Machine-learning estimates, not calculations

{"formula": "Ti(0001) (P63/mmc) deposited on TiO2(100) (P42/mnm)", "xc": "surrogate r²SCAN+rVV10", "remark": "this method failed a lab check: work of separation", "ideal work of separation (W_sep) [J/m²]": 3.6}
{"formula": "YNi2(100) (Fd-3m) deposited on NbSe2(0001) (P63/mmc)", "xc": "surrogate r²SCAN+rVV10", "ideal work of separation (W_sep) [J/m²]": 2.2}